# Output of a DFT surrogate for materials that may not exist (not first-principles results)

K3Ca2PaS6 in No. 12 by ML-r2SCAN (remark: without LO-TO splitting) -> top zone-centre optical mode 312 cm⁻¹
La2RuIn8 in No. 6 by ML-r2SCAN (remark: without LO-TO splitting) -> top zone-centre optical mode 192 cm⁻¹
CaBr2As2 in P4/nmm by ML-r2SCAN (remark: without LO-TO splitting) -> top zone-centre optical mode 259 cm⁻¹
HoLuF6 in Fm-3m by ML-r2SCAN (remark: without LO-TO splitting) -> top zone-centre optical mode 586 cm⁻¹
La9MgMn3In3O4 in No. 221 by ML-r2SCAN (remark: without LO-TO splitting) -> top zone-centre optical mode 324 cm⁻¹
LaNiRhO6 in No. 102 by ML-r2SCAN+U (remark: without LO-TO splitting) -> top zone-centre optical mode 713 cm⁻¹
SrGa2Fe2O7 in I4mm by ML-r2SCAN+U (remark: without LO-TO splitting) -> top zone-centre optical mode 808 cm⁻¹
K2CoF6 in No. 2 by ML-r2SCAN+U (remark: without LO-TO splitting) -> top zone-centre optical mode 640 cm⁻¹
Sr6Lu2W3O18 in No. 166 by ML-r2SCAN (remark: without LO-TO splitting) -> top zone-centre optical mode 889 cm⁻¹
C4H9N7 in No. 38 by ML-r2SCAN (remark: without LO-TO splitting) -> top zone-centre optical mode 3471 cm⁻¹
CoPO4 in I41md by ML-r2SCAN+U (remark: without LO-TO splitting) -> top zone-centre optical mode 995 cm⁻¹
Y2FeMoO6 in No. 14 by ML-r2SCAN+U (remark: without LO-TO splitting) -> top zone-centre optical mode 658 cm⁻¹